Compound	Theory	Interface energy per unit area [J/m^2]
WSi2 on top of GaAs(110)	ML-r2SCAN	1.95
CoGa on top of AlN(0001)	ML-r2SCAN	1.77